Neural-network predictions for known or invented materials (not first-principles results)

Crystal & Symmetry & Functional & Result \\
\hline
Ca$_2$La$_4$Mg$_2$Al$_2$Si$_2$O$_{17}$ & P2$_1$ & ML-r²SCAN & shear modulus 69 GPa \\
(120) AuGaTe$_2$ surface & Pna2$_1$ & ML-r2SCAN+rVV10 & surface energy 0.31 J/m2 \\